Within ML-HSE06, RhPd2Au (space group R-3m) is found to have an estimated VBM–CBM gap of 0.00 eV.
Within ML-HSE06, Cs2Li6GeBr4Cl8 (space group P-1) is found to have an estimated VBM–CBM gap of 3.09 eV.
Within ML-GW (G0W0 from r2SCAN), Be8SO7 (space group Iba2) is found to have an estimated VBM–CBM gap of 8.37 eV.
VO(AsO4) (vanadyl arsenate) (space group Aea2) was studied in ML-HSE06, where its estimated VBM–CBM gap equals 3.57 eV.